# Properties predicted by machine learning for real and hypothetical materials

[ML-DFT-r2SCAN] Hf20Mn3Ni9 (Pm-3m): minimum Drude plasma frequency over polarization directions = 1.6 eV